These calculated values have been blurred a little, so none is exact

[approximate hybrid DFT (HSE06)] θ-Al2O3 [C2/m], Mg–vacancy defect pair (MgAl–VAl) (remark: Mg_Al–v_Al(-3) may not be converged; Mg_Al–v_Al(-4) may not be converged; Mg_Al–v_Al can rearrange into a lower defect): transition level above valence band (-3/-4) = 2.7 eV
[approximate hybrid DFT (HSE06)] m-ZrO2, Ga–Hf defect pair (GaZr–HfZr): transition level above valence band (0/-1) = 0.47 eV
[approximate hybrid DFT (HSE06)] AlN, C–Hf defect pair (CN–HfAl): transition level above valence band (0/-1) = 5.36 eV
[approximate hybrid DFT (HSE06)] monoclinic HfZrO4 [Pc], W–Y defect pair (WHf–YZr), ordered mixed crystal (remark: some electrons of W_Hf–Y_Zr(-4) may be the host's own): transition level above valence band (-3/-4) = 4.89 eV
[approximate hybrid DFT (HSE06)] sinoite (Si2N2O), O vacancy (VO): transition level above valence band (0/-1) = 6.1 eV
[approximate hybrid DFT (HSE06)] tetragonal HfSiO4 [I41/amd], Ti–H defect pair (Ti_Hf–H_i): transition level above valence band (+1/0) = 3.5 eV
[approximate hybrid DFT (HSE06)] β-Si3N4, C–P defect pair (CN–PSi) (remark: some electrons of C_N–P_Si(-4) may be the host's own; C_N–P_Si(-4) may not be converged): transition level above valence band (-2/-4) = 5.83 eV
[approximate hybrid DFT (HSE06)] wurtzite ZnO [P63mc], Mg on Zn's site next to Sn on Zn's site (remark: at or just beyond a band edge in HSE06): transition level above valence band (+1/0) = 2.5 eV
[approximate hybrid DFT (HSE06)] zincblende BAs, As vacancy (VAs) (remark: v_As(0) can rearrange into a lower defect; v_As(-1) can rearrange into a lower defect): transition level above valence band (0/-1) = 1.04 eV
[approximate hybrid DFT (HSE06)] monoclinic HfO2 [P21/c], Al on Hf's site next to Ca on Hf's site (remark: the host may rearrange around Al_Hf–Ca_Hf(0); the host may rearrange around Al_Hf–Ca_Hf(-1)): transition level above valence band (0/-1) = 0.44 eV
[approximate hybrid DFT (HSE06)] 4H-SiC [P63mc], Al on Si's site next to a vacancy of Si (remark: Al_Si–v_Si can rearrange into a lower defect): transition level above valence band (-2/-3) = 2.37 eV
[approximate hybrid DFT (HSE06)] GaN, P–vacancy defect pair (PN–VN): transition level above valence band (0/-1) = 2.81 eV